Surrogate-model predictions for known or invented materials (not simulated directly)

With ML-r2SCAN, we obtain for CrGe2ScSr (space group No. 149) a shear modulus of 45 GPa.